At the ML-r²SCAN+rVV10 level, amorphous Ca58Zr42 oxide (remark: a learned potential made the glass) shows a formation energy of -3.41 eV/atom. According to ML-r²SCAN+rVV10 with HSE06 band edges, Cu$_{3}$AsS$_{4}$(110) (Pmn2$_{1}$) grown on Ga$_{2}$AsP(100) (P-4m2) [zincblende (110)] has a valence offset (film less substrate) of -0.07 eV. At the ML-DFT-r2SCAN level, sulfur in gold at 800 K shows a free energy of segregation to grain boundaries of -0.65 eV. At the ML-r²SCANh level, Bi6MoO12 (P21) (remark: without LO-TO splitting) shows a top optical phonon of 859 cm⁻¹. At the ML-DFT-r2SCAN level, melt-quenched amorphous silicon niobium germanium oxide (Si$_{0.47}$Nb$_{0.34}$Ge$_{0.19}$O$_{2.17}$) (remark: a learned potential made the glass) shows a static dielectric constant of 7.41. According to ML-DFT-r2SCAN, Ba$_{14}$Co$_{4}$Pt$_{3}$Au$_{2}$ (I-4, tetragonal) has a shear modulus of 9.2 GPa. According to ML-r²SCAN+rVV10 with HSE06 band edges, the Al$_{2}$O$_{3}$(100) (β-gallia structure)/K(110) interface has an electron barrier of 0.93 eV. At the ML-DFT-r2SCAN level, the (111) surface of Co13Sn2 (C2/m) shows a work function of 4.39 eV. At the ML-DFT-r2SCAN level, a neutral S-site vacancy (V$_{\mathrm{S}}$) in Ru$_{5}$S$_{4}$ (P2$_{1}$/c, monoclinic) (S-rich) shows a defect formation energy of 3.26 eV. At the ML-DFT-r2SCAN level, NdTeF (P-3c1) shows a static permittivity of 17.0. According to ML-DFT-r2SCAN, Cu(SCN)2 (P-1) has a static permittivity of 6.8. According to ML-r²SCAN+rVV10 with HSE06 band edges, the SrF$_{2}$(110) (fluorite type)/CuPd(110) interface has an electron barrier of 4.40 eV.